Estimates from a network trained on simulations.

Within ML-r2SCAN+rVV10, the Li₁₄H₁₆Mn₂F₆N₆O₈S₂ (111̄) surface in C2/m is found to have a γ_surf of 0.41 J m-2.

Within ML-r2SCAN+rVV10, K2ZnSnSe4 in I-42m is found to have an isotopically pure average lattice thermal conductivity at 300 K (r2SCAN, BTE) of 1.85 W/(m·K).